A fitted model's guesses for materials that may not exist (not simulated directly)

ML-r2SCAN+U gives BF5Mg (C2/c, monoclinic) a CBM effective mass of 0.63 mₑ.

ML-r2SCAN+rVV10 gives CsTlZn2Cl6 (C2/c) a CBM effective mass of 1.09 mₑ.

ML-r²SCAN predicts that Cs2F12Ga3Li (R-3m, rhombohedral) has a CBM effective mass of 0.56 mₑ.

ML-r2SCAN+rVV10 gives C2Hg2O22SnTc4 (Cc, monoclinic) a CBM effective mass of 9.3 mₑ.

ML-r²SCAN gives Ba2O6PtRa (C2/m, monoclinic) a CBM effective mass of 5.3 mₑ.

ML-r²SCAN predicts that Ag9Al2GaO24P6 (P1, triclinic) has a CBM effective mass of 0.56 mₑ.

ML-r²SCAN predicts that NpO6Rb3Sr2 (C2/m, monoclinic) has a CBM effective mass of 13.6 mₑ.

ML-r2SCAN+U+rVV10 gives CaI4Li2 (I-42m, tetragonal) a CBM effective mass of 0.95 mₑ.

ML-r²SCAN predicts that Na3RhF6 (C2/m) has a CBM effective mass of 7.2 mₑ.

ML-r2SCAN, without spin-orbit coupling, over all directions predicts that Ba3Se8V2 (R-3m, rhombohedral) has a CBM effective mass of 2.06 mₑ.

ML-r2SCAN+rVV10 predicts that C8H17Al10SrO (P21, monoclinic) has a CBM effective mass of 1.77 mₑ.

ML-r²SCAN predicts that Ag3Ca8F28Na9 (P-1, triclinic) has a CBM effective mass of 0.73 mₑ.

ML-r2SCAN+U gives BaMo2NiO8 (R-3, rhombohedral) a CBM effective mass of 8.8 mₑ.

ML-r2SCAN+rVV10 predicts that Rb2MnBr2Cl2 (Cmmm) has a CBM effective mass of 1.38 mₑ.

ML-r²SCAN predicts that CeCl6LiNa2 (R3, rhombohedral) has a CBM effective mass of 48 mₑ.

ML-r²SCAN predicts that Rb2SrBr4 (P-1) has a CBM effective mass of 0.40 mₑ.

ML-r2SCAN+U predicts that Cr3TiO6 (P1) has a CBM effective mass of 4.8 mₑ.

ML-r2SCAN+rVV10 gives NaTlCaCl6 (P-31c) a CBM effective mass of 1.23 mₑ.

ML-r2SCAN+rVV10 gives AlBaSbSe4 (P21/m, monoclinic) a CBM effective mass of 0.71 mₑ.

ML-r²SCAN gives CrS4YZn (P1, triclinic) a CBM effective mass of 1.19 mₑ.

ML-r2SCAN+rVV10 predicts that Er(BrO3)3 (P21/c) has a CBM effective mass of 3.1 mₑ.

ML-r2SCAN+rVV10 gives H15Mn11Tb3Te3 (P21, monoclinic) a CBM effective mass of 3.4 mₑ.

ML-r²SCAN gives F3KMoO2 (Imma, orthorhombic) a CBM effective mass of 4.7 mₑ.

ML-r2SCAN+rVV10 gives Sr4SnAs4 (P-43n) a CBM effective mass of 0.82 mₑ.

ML-r2SCAN+rVV10 predicts that Cs2La2UTe6 (C2/m) has a CBM effective mass of 10.3 mₑ.

ML-r2SCAN+U gives MnO6P2 (C2/m, monoclinic) a CBM effective mass of 0.54 mₑ.

ML-r²SCAN predicts that Cs9InMg5Na2Sn7 (Fmm2, orthorhombic) has a CBM effective mass of 0.65 mₑ.

ML-r²SCAN gives Ag4F7Pd (P1, triclinic) a CBM effective mass of 4.8 mₑ.

ML-r²SCAN gives F6Fr2Ti (Fm-3m, cubic) a CBM effective mass of 39 mₑ.

ML-r2SCAN+U gives CdCl6KPu (P-31c, trigonal) a CBM effective mass of 39 mₑ.

ML-r²SCAN predicts that Au2CaO16S4 (C2/m, monoclinic) has a CBM effective mass of 10.3 mₑ.

ML-r2SCAN+rVV10 gives ThTeSe4 (P2/m) a CBM effective mass of 0.45 mₑ.